Within ML-HSE06 + spin-orbit coupling, the interface of In₀.₈₇₅Al₀.₁₂₅As₀.₃₇₅P₀.₆₂₅ with Zn₀.₁₈₇₅Mg₀.₈₁₂₅Se, pseudomorphic on ZnTe(001) (remark: this method failed a lab check) is found to have a conduction band offset ΔE_c (positive if lower in In₀.₈₇₅Al₀.₁₂₅As₀.₃₇₅P₀.₆₂₅) of 0.75 eV.
the interface of Hg₀.₅Mg₀.₅Te with CdS₀.₁₈₇₅Te₀.₈₁₂₅, pseudomorphic on Hg₀.₄₃₇₅Mg₀.₅₆₂₅Te(110) was studied in ML-HSE06 + spin-orbit coupling (remark: this method failed a lab check), where its conduction band offset ΔE_c (positive if lower in Hg₀.₅Mg₀.₅Te) equals -0.12 eV.